# Machine-learning estimates (not calculations)

Within ML-r²SCAN, CaMn2CuPd4Au4 (P-6m2) is found to have a 650 nm reflectance of 56.7 %. SrCa$_2$Au$_2$Rh$_2$ (R$\bar{3}$m) was studied in ML-r²SCAN, where its lowest unscreened intraband plasma energy over electric-field directions equals 2.61 eV. MgRuZn (Imma) was studied in ML-r²SCAN, where its volume magnetization μ$_{0M}$ equals 0.129 T. Sb10Se3 (R-3m) was studied in ML-r²SCAN+rVV10, where its imaginary relative permittivity (2nk) at 633 nm equals 41.6. Within ML-r²SCAN with HSE06 band edges, a TaIr/O-terminated diamond (110) Schottky contact (remark: this method failed a lab check) is found to have a Schottky barrier Φ$_p$ of 2.09 eV. Pd4InSb3 (Imm2) was studied in ML-r²SCAN, where its energy width ΔE of the hyperbolic window equals 0.000 eV. CuB5N2H5I (Immm, no. 71) was studied in ML-r²SCAN with spin–orbit coupling, where its magnitude of the conduction-band spin splitting equals 0.0 meV. Within ML-r²SCAN, NbTlO$_3$ (Pbca) is found to have a net spin moment of 0.000 μ_B/atom. Within ML-r²SCAN, La2GaCu4Pd8W2 (P3m1) is found to have a C$_{12}$ of 115 GPa. La$_2$AgPd$_7$ (P$\bar{4}$m2) was studied in ML-r²SCAN, where its average interband dielectric loss factor ε″ over the 800–2500 nm band equals 26.9. Ba6SnO8 (P-31c) was studied in ML-r²SCAN, where its C$_{44}$ equals 35.4 GPa. Br6Tl2W (No. 10) was studied in ML-r²SCAN+U+rVV10 shifted to the HSE06 gap, where its theoretical maximum power conversion efficiency of a 0.5 μm thick solar cell from direct absorption equals 21.9 %. K$_2$LiBiBr$_6$ (R3) was studied in ML-r²SCAN+rVV10 shifted to the HSE06 gap, where its birefringence at 589 nm equals 0.0168. Within ML-r²SCAN, Zr$_6$Sn$_2$Si (P$\bar{6}$2m) is found to have a shear sound velocity of 3.09 km/s. Within ML-r²SCAN+rVV10 shifted to the HSE06 gap, BaLaO$_2$I (P2$_1$/m) is found to have an energy at which direct absorption first reaches 10 per micrometre of 5.50 eV. Ca$_2$LaY$_3$S$_8$ (P$\bar{1}$) was studied in ML-r²SCAN, where its largest ω$_{LO}$ among the polar modes equals 353 cm^-1.